Estimates, from a fitted model

For each compound: ML-estimated enthalpy of formation [eV per atom]; ML-estimated melting point [K]; ML-estimated atomic volume [Å³]; ML-estimated bulk modulus [GPa]; ML-estimated Debye temperature Θ_D [kelvin]
Y9Nb38 | 0.01, 2000, 20.3, 130, 220
Ca4SbPO | -1.8, 1800, 23.7, 59, 366
NaIN2F2 | -1.0, 450, 18.92, 17, 179
Ta4NiO11 | -2.9, 2100, 11.38, 210, 458
Mg2Tl3 | -0.06, 580, 25.0, 38, 120
YbSCl | -2.4, 1400, 25.1, 31, 210
DyF4Na | -4.0, 1200, 12.81, 76, 366
MgSb | -0.37, 1000, 27.2, 42, 248
SrWSCl6 | -1.5, 670, 26.7, 22, 167
VNO | -1.5, 1400, 11.26, 120, 542
In2Os3S9 | -0.52, 1300, 18.68, 71, 244
YW2B2 | -0.36, 2400, 14.04, 200, 409
BeFe2O4 | -2.1, 1700, 9.59, 190, 658
MgCu2SnSe4 | -0.62, 1100, 23.8, 56, 238
BaCa2O3 | -3.1, 2400, 16.22, 100, 448
Zr3Sn2 | -0.74, 2300, 22.3, 110, 303
CsAgS | -0.8, 940, 31.8, 17, 131
NaYbBr4 | -2.0, 880, 31.7, 17, 143
DyBa3Cd6Sb7 | -0.66, 1300, 31.2, 41, 190
Na4Ge23 | -0.02, 710, 22.3, 58, 281
HNO3 [Pbca] | -0.44, 280, 10.83, 13, 268
NdMn2 [Fd-3m] | -0.04, 1300, 19.12, 64, 231
Gd3ClO4 | -3.6, 2400, 16.84, 100, 327
Na3Hf3AlN6 | -1.4, 1900, 12.91, 130, 447